# Predictions of a model fitted to DFT for real and hypothetical materials (not first-principles results)

ML-r2SCAN+U+rVV10 run on ZnCoCl4 (space group C222_1) finished: hole effective mass = 6.1 m_0